Surrogate-model predictions

According to ML-r2SCAN+rVV10, ThNi₂(0001) on a Mo₃Ga(100) substrate has a work of separation of 5.07 J/m².
At the ML-r2SCAN+rVV10 level, Fm-3m ZrC(100) on R-3m LiRhO2(10-14) (remark: this method failed a lab check: work of separation) shows a work of separation of 1.98 J/m².